Machine-learning estimates, not calculations

- cubic LaAlO3(100) grown on cubic MgS(100): estimated r²SCAN+rVV10 work of separation (WoS) 1.1 J/m²
- P63/mmc AuSn(0001) on P6/mmm YB2(11-20): estimated r²SCAN+rVV10 work of separation (WoS) 2.7 J/m²